Machine-learning estimates for known or invented materials (not first-principles results).

With ML-r²SCAN+rVV10, we obtain for the BaNi2Sn2(20-1) surface [C2/m, monoclinic] a vacuum work function of 2.84 eV.
Calculations on amorphous Zr0.35Al0.29Ba0.26Sr0.1O1.495 with ML-r²SCAN+rVV10 (remark: a learned potential made the glass) yield a modulus of elasticity of 78 GPa.